However they are worded, all statements below give machine-learned estimates of the named method's results, not calculations or measurements. Some random noise has been added.

Method: ML-r2SCAN+rVV10; property: separation energy per unit area (after relaxation, impurity kept on the side that minimizes the energy); structure: the Ru(0001)/MoO2(100) (tugarinovite structure) interface after the addition of P at an areal density of 12.2 nm^-2 (remark: this method has passed no lab check, and failed one on pairs that react); value: about 1.0 J/m2.
Result for ZrO2(111) (baddeleyite structure) covered first with a sheet density of 1.0e15 O atoms per cm² and then with RuAl(110) (remark: not checked against measurements), ML-r2SCAN level, relaxed work of separation: about 1.2 J/m2.
Using ML-r2SCAN, we find that the impurity-modified work of separation for the Pd(001)/Y2O3(110) (bixbyite structure) interface after the addition of O at 0.60 monolayer coverage (remark: not checked against measurements) is 1.0 J/m².
Q: What is the ML-r2SCAN+rVV10 work of separation (relaxed, with the impurity staying on whichever surface gives the lower energy) for the Sn(100)/SnO2(101) (rutile structure) interface after the addition of 6.4 atoms of Mn per square nanometre (remark: this method failed a lab check: a work of adhesion's change between two substrates)? A: 1.28 J/m².
Method: ML-r2SCAN; property: work of separation after relaxation; structure: the Co(0001)/Sn-ended SrSnO3(010) (orthorhombic perovskite structure) stack with P at 10.2 atoms per nm² between the layers (remark: not checked against measurements); value: about 0.66 J/m2.
The short answer is that the ML-r2SCAN film-substrate work of separation (including relaxation, with the impurity remaining on the surface where it is more stable) for rhombohedral perovskite-type LaAlO3(11-20) covered first with N at an areal density of 8.7 nm^-2 and then with W(110) (remark: not checked against measurements) is about 1.1 J/m².
ML-r2SCAN predicts the relaxed work of separation (cost per unit area of detaching the film, with the impurity on the more favourable face) for an interface holding Cl at a dose of 9.0e14 cm^-2 between Mo(110) and X1 oxyorthosilicate-type La2SiO5(-101) (remark: not checked against measurements) to be 0.0 J/m².
The work of separation (relaxed, with the impurity staying on whichever surface gives the lower energy) for the Ag(111)/SrO-ended SrTiO3(001) (cubic perovskite structure) stack with 1.1e15 atoms/cm² of Cl between the layers (remark: not checked against measurements), according to ML-r2SCAN, is 0.6 J/m2.
The work of separation (relaxed, with the impurity staying on whichever surface gives the lower energy) that ML-r2SCAN assigns to CuAu(101) on C49-type TiSi2(010) with 9.6 atoms/nm² of B where the two meet (remark: not checked against measurements) is 1.6 J/m².
What does ML-r2SCAN give for the work of separation (relaxed, with the impurity staying on whichever surface gives the lower energy) of Ru(0001) bonded to Nb2O5(111) (B-type pentoxide structure) with 0.88 ML of O in between (remark: not checked against measurements)? 0.0 J/m2.
If ML-r2SCAN+rVV10 is used for corundum-type Al2O3(01-12) coated with Ga(010), with 4.1 atoms/nm² of Al at the boundary (remark: this method failed a lab check: a work of adhesion's change between two substrates), the resulting separation energy per unit area (after relaxation, impurity kept on the side that minimizes the energy) is 1.1 J/m2.
Property: interfacial work of separation (both surfaces relaxed, impurity retained by the one that binds it more strongly); system: an overlayer of Bi(0001) on Al-ended V2AlC(0001) (211 MAX structure) with 6.1e14 atoms/cm² of F at the buried interface (remark: not checked against measurements); ML-r2SCAN value: 0.1 J/m2.
Using ML-r2SCAN+rVV10, we find that the relaxed interfacial work of separation for Ir(111) on O-ended PtCoO2(0001) (delafossite structure) with S at a coverage of 0.86 ML trapped beneath the film (remark: this method has passed no lab check, and failed one on pairs that react) is about 0.5 J/m2.
In this work, the relaxed film-substrate work of separation for an interface holding 14.2 atoms/nm² of H between Ir(001) and TiO2-ended BaTiO3(001) (cubic perovskite structure) (remark: this method failed a lab check: a work of adhesion's change between two substrates) at the ML-r2SCAN+rVV10 level is 0.6 J/m².
Using ML-r2SCAN, we find that the relaxed film-substrate work of separation for the Sb(0001)/B-ended aluminium diboride-type ZrB2(0001) interface with 6.7 Mn atoms per square nanometre (remark: not checked against measurements) is 1.34 J/m².
